crystal; symmetry; case; method; remark; result
CH3CeO7S; P43, no. 78; -; ML-r2SCAN, with HSE06's ε∞; -; static ε_r 8.4
Bi2SiO5(110) on top of CuGaS2(110); -; -; ML-r2SCAN+rVV10 with HSE06 band edges; -; VBO (Bi2SiO5 relative to CuGaS2) -2.09 eV
Zr2MnAl; P4/mmm; -; ML-r2SCAN; -; plasma frequency ω_p 3.00 eV
CuAu(101)/BAs(110) interface; -; -; ML-r2SCAN+rVV10 with HSE06 band edges; this method failed a lab check; electron barrier height 1.39 eV
Nb19InNiGe6; Pmma, no. 51; -; ML-r2SCAN; -; estimated energy gap 0.00 eV
thortveitite-type cadmium pyrovanadate; -; (111) face; ML-r2SCAN; -; surface energy 0.65 J/m^2
a-Al0.8Ba0.2O0.85N0.37 deposited on 4H-SiC; -; -; ML-r2SCAN with hybrid band edges; "a learned potential made the glass; this method failed a lab check"; conduction band offset (Al0.8Ba0.2O0.85N0.37 minus 4H-SiC) 0.59 eV
Pm-3m HoTl(110) on Pm-3m TiRu(110); -; -; ML-r2SCAN+rVV10; this method failed a lab check; work of separation W_sep 3.16 J/m^2
BaTi4O9 (BT4); C2/c, no. 15; S_O, at the allowed chemical potentials that minimize its formation energy; ML-r2SCAN with HSE06 band edges; further charges may be stable; defect formation enthalpy with the Fermi energy at midgap 1.09 eV
amorphous Ti45Ge38La17 oxide; -; -; ML-r2SCAN with HSE06's shift; "a learned potential made the glass; this method failed a lab check"; estimated optical band gap E_g from the Tauc plot 4.40 eV
Cr6GeTe12; P-3m1, no. 164; -; ML-r2SCAN+rVV10; -; plasma frequency ω_p 2.21 eV
Na2CaSc2CF6; P-1; (01-2) surface, from the bulk band edges; ML-HSE06; -; ionization potential 4.01 eV